Surrogate-model predictions

[surrogate r²SCAN+rVV10] P2/c ZnWO4(010) with a P21/m MoTe2(001) overlayer (remark: this method failed a lab check: work of separation): W_sep = 0.3 J/m²